Calculated results with some random noise added

* zinc-blende BAs, Ge_{i} migration, q = 0: approximate r2SCAN energy barrier for three-dimensional migration 1.87 eV
* rock-salt TaC, migration of the Pt_{Ta}–V_{Ta} pair: approximate r2SCAN (remark: The search reached its limit of time before it had tried every likely hop, so a lower path is likelier than usual; The lowest form has the vacancy as far from the guest as the definition allows, so they may repel, and be kept together only by the definition) energy barrier for three-dimensional migration 3.55 eV
* zircon-type ZrSiO4, As_{i} migration, q = +3: approximate r2SCAN migration energy along [0 0 1] 1.72 eV
* ZrN (space group Fm-3m), O migration by the interstitial mechanism, rock-salt: approximate r2SCAN energy barrier for three-dimensional migration 2.04 eV
* cuprite Cu2O, Al_{i} migration, q = +1: approximate r2SCAN (remark: The r2SCAN search in the smaller supercell gave a path whose top lies 0.6 eV above this path's highest saddle in that same cell; r2SCAN's barrier changed by +0.35 eV from the smaller supercell to the larger, so it may not be converged in the cell's size; In r2SCAN a form with the displaced host atom further from the guest, or the host further rearranged, lies up to 0.2 eV below the lowest compact form) energy barrier for three-dimensional migration 0.8 eV
* zinc-blende ZnSe, migration of the Sn_{Zn}–V_{Zn} pair, q = 0: approximate r2SCAN energy barrier for three-dimensional migration 1.68 eV
* Al2O3 (space group C2/m), Ca migration by the interstitial mechanism, θ-phase, charge +2: approximate HSE06 migration energy along [0 1 0] 0.84 eV
* 3C-SiC, S_{i} migration, q = 0: approximate r2SCAN (remark: r2SCAN's barrier changed by +0.32 eV from the smaller supercell to the larger, so it may not be converged in the cell's size) energy barrier for three-dimensional migration 1.39 eV
* SnO2 (space group P42/mnm), Ti migration by the interstitial mechanism, rutile, charge +3, unpaired electrons: 1: approximate r2SCAN (remark: At the lowest form or the saddle a carrier is only weakly bound, and spreads over much of the supercell) migration energy along [0 0 1] 0.39 eV
* bulk 2H-WS2, Li_{i} migration, q = +1: approximate r2SCAN E_mig within the (0 0 1) plane 0.5 eV
* fluorite-type CaF2, migration of the Ni_{Ca}–V_{Ca} pair, q = -2, unpaired electrons: 2: approximate HSE06 energy barrier for three-dimensional migration 1.77 eV
* rhombohedral LiTaO3, Al_{i} migration, q = +3: approximate HSE06 E_mig within the (0 0 1) plane 2.43 eV
* rock-salt MgO, S_{i} migration, q = 0: approximate HSE06 energy barrier for three-dimensional migration 1.29 eV